Learned estimates of DFT results for known or invented materials:

Compound; Symmetry; System; Method; Remark; Result
Cu2MgGeSeS3; Cm; Al on Cu's site, in the growth that favours it most; ML-r²SCAN with HSE06 band edges; further charges may be stable; midgap formation energy 2.10 eV
glassy Si0.54Mg0.28Sc0.18O1.63; -; -; ML-r2SCAN; a learned potential made the glass; estimated E_g (with band tails) 4.34 eV